At the ML-r2SCAN meta-GGA level, Sc₆Al₄Ge₂W₃ [I4/mmm] shows an imaginary part of the interband dielectric function at 1 eV of 30.3.
At the ML-r2SCAN meta-GGA level, BaSr₂Ag₃ [P6/mmm] shows an imaginary part of the interband dielectric function at 1 eV of 18.4.
At the ML-r2SCAN meta-GGA level, Sc9Co2Sb3Pd4 [P21/m] shows an imaginary part of the interband dielectric function at 1 eV of 28.6.
According to ML-r2SCAN meta-GGA, Nb6GaRu5 [Immm] has an imaginary part of the interband dielectric function at 1 eV of 44.1.